Estimates, from a fitted model

# ML-estimated band gap [eV]
CdBi4Pb2Se9: 0.49
YTlPbS4: 1.60
DyP2BiO8 [I41/amd]: 4.63
Ba2NaCu3Te5: 0.33
K2Cd5As4 [Cmcm]: 0.51
LiZn0.15Cd0.85P: 1.43
Li3SrMnC3: 1.08
Li2SrBe2F8: 11.01